{"formula": "Al2O3-Lu2O3-SiO2 glass (molar ratio 41:29.9:29.1)", "xc": "ML-r2SCAN with HSE06's shift", "remark": "a learned potential made the glass; this method failed a lab check", "estimated Tauc gap [eV]": 5.79}
{"formula": "La2O3-HfO2-ZrO2-SiO2 glass (molar ratio 18.3:33.1:30.8:17.8)", "xc": "ML-r2SCAN with HSE06's shift", "remark": "a learned potential made the glass; this method failed a lab check", "estimated Tauc gap [eV]": 5.47}
{"formula": "amorphous Zr59Si30Al11 oxide", "xc": "ML-r2SCAN with HSE06's shift", "remark": "a learned potential made the glass; this method failed a lab check", "estimated Tauc gap [eV]": 5.40}
{"formula": "P44Se42Ga14 glass", "xc": "ML-r2SCAN with HSE06's shift", "remark": "a learned potential made the glass; this method failed a lab check", "estimated Tauc gap [eV]": 1.52}
{"formula": "amorphous Sb79Hf15Co6 oxide", "xc": "ML-r2SCAN with HSE06's shift", "remark": "a learned potential made the glass; this method failed a lab check", "estimated Tauc gap [eV]": 3.13}
{"formula": "Te42Ge33Se25 glass", "xc": "ML-r2SCAN with HSE06's shift", "remark": "a learned potential made the glass; this method failed a lab check", "estimated Tauc gap [eV]": 0.74}
{"formula": "amorphous Al79Te21 oxynitride with 59% N", "xc": "ML-r2SCAN with HSE06's shift", "remark": "a learned potential made the glass; this method failed a lab check", "estimated Tauc gap [eV]": 3.33}
{"formula": "Si0.79Zr0.21O1.5N0.33 glass", "xc": "ML-r2SCAN with HSE06's shift", "remark": "a learned potential made the glass; this method failed a lab check", "estimated Tauc gap [eV]": 4.55}